Estimated by a model fitted to DFT

* zinc-blende GaP in F-43m, S on P's site next to a vacancy of Ga: ML-predicted HSE06 (remark: shallow levels aren't counted) 0/-1 level relative to the VBM 0.49 eV
* β-Ga2O3 in C2/m, first-neighbour pair formed by Nb substituting for Ga and one Mg atom in place of a host Ga atom: ML-HSE06 (remark: shallow levels aren't counted) location of ε(0/-1) above the valence band edge 4.05 eV
* HfO2, W_i^+3, polar orthorhombic: surrogate r2SCAN migration barrier 2.83 eV
* HfSiO4 in I41/amd, first-neighbour pair formed by Si occupying one Hf site and the C_i defect: ML-estimated HSE06 binding energy (positive if they attract) (Si_Hf(0) + C_i(-2) → Si_Hf–C_i(-2)) 2.61 eV